Estimates for ideal, clean interfaces

According to estimated r2SCAN+rVV10, tetragonal CuGaSe₂(110)/cubic KBr(100) has an ideal work of separation (W_sep) of 0.22 J m-2.
At the estimated r2SCAN+rVV10 level, thortveitite-type In₂Si₂O₇(010)/cubic PbTe(110) shows an ideal work of separation (W_sep) of 1.14 J m-2.
At the estimated r2SCAN+rVV10 level, the Ca(001)/Pd₂Si(0001) interface (remark: this method has passed no lab check, and failed one on pairs that react) shows a separation work of 2.45 J m-2.
At the estimated r2SCAN+rVV10 level, Cmcm VB(111) on I-42d AgAlS2(110) (remark: this method failed a lab check: work of separation) shows an ideal work of separation (W_sep) of 1.5 J m-2.
According to estimated r2SCAN+rVV10, rhombohedral Bi(01-12)/cubic SrHg(110) has an ideal work of separation (W_sep) of 1.24 J m-2.
At the estimated r2SCAN+rVV10 level, hexagonal MoC(10-10)/FeB-type ZrGe(010) shows an ideal work of separation (W_sep) of 3.55 J m-2.
At the estimated r2SCAN+rVV10 level, P42/mnm IrO2(100) on Pm-3m YbIn(110) shows an ideal work of separation (W_sep) of 3.67 J m-2.
According to estimated r2SCAN+rVV10, cubic ZrRu(111)/cubic Ca(100) has an ideal work of separation (W_sep) of 2.68 J m-2.
According to estimated r2SCAN+rVV10, hexagonal AuSn(10-11)/trigonal BaMg₂Bi₂(0001) (remark: this method failed a lab check: work of separation) has an ideal work of separation (W_sep) of 1.15 J m-2.
At the estimated r2SCAN+rVV10 level, body-centered cubic Li(100)/quartz-type AlAsO₄(01-12) (remark: this method failed a lab check: work of separation) shows an ideal work of separation (W_sep) of 2.98 J m-2.
According to estimated r2SCAN+rVV10, α-Th(100)/orthorhombic Zr₂Se(010) has an ideal work of separation (W_sep) of 2.36 J m-2.
At the estimated r2SCAN+rVV10 level, the La(111)/CoSi₂(111) interface (remark: this method has passed no lab check, and failed one on pairs that react) shows a separation work of 3.49 J m-2.